Estimated by a model fitted to DFT

{"formula": "Ti2O (0001) (P-3m1) with a Zr5Te4 (110) (I4/m) overlayer", "xc": "ML-r2SCAN+rVV10", "work of separation per unit area [J/m²]": 2.3}
{"formula": "Pm-3n Nb3Ge(100) on R-3m AgScO2(01-12)", "xc": "ML-r2SCAN+rVV10", "remark": "this method failed a lab check: work of separation", "work of separation per unit area [J/m²]": 2.35}
{"formula": "SnF4 (001) (I4/mmm) with a MoC (10-10) (P-6m2) overlayer", "xc": "ML-r2SCAN+rVV10", "remark": "this method failed a lab check: work of separation", "work of separation per unit area [J/m²]": 0.36}
{"formula": "Fm-3m LuS(100) on P4/mmm FePd(001)", "xc": "ML-r2SCAN+rVV10", "work of separation per unit area [J/m²]": 2.65}
{"formula": "NbIr3 (100) (Pm-3m) with a TaNi3 (010) (Pmmn) overlayer", "xc": "ML-r2SCAN+rVV10", "work of separation per unit area [J/m²]": 5.2}
{"formula": "Si3Ge (210) (P-4m2) [diamond structure (310)] with a CuAu (101) (P4/mmm) overlayer", "xc": "ML-r2SCAN+rVV10", "remark": "this method failed a lab check: work of separation", "work of separation per unit area [J/m²]": 2.26}
{"formula": "La2Sn2O7 (100) (Fd-3m) with a LaRu2 (100) (Fd-3m) overlayer", "xc": "ML-r2SCAN+rVV10", "remark": "this method failed a lab check: work of separation", "work of separation per unit area [J/m²]": 4.03}
{"formula": "R-3m RbTbS2(10-14) on Cmcm SnSe(010)", "xc": "ML-r2SCAN+rVV10", "work of separation per unit area [J/m²]": 0.53}